At the ML-r²SCAN with HSE06 band edges level, H_i in SnO2 (No. 60) (defect formation energy minimized over growth conditions) (remark: further charges may be stable) shows a formation energy with Fermi level in mid gap of -0.8 eV.

At the ML-DD-RSH-CAM level, Sr_Ni in SrNi3SiN4 (No. 88) (remark: further charges may be stable) shows a transition level above valence band (0/-1) of 2.2 eV.

At the ML model of the study of a defect (r²SCAN, against HSE06's band edges) level, Li_Cd in Cd4ZnO5 (No. 82) (remark: further charges may be stable) shows a defect's formation energy in mid-gap, under the growth that favours it of 1.4 eV.

According to ML-r2SCAN, the (001) surface of YHf8Al3 (P4/mmm) has a surface energy of 1.4 J/m².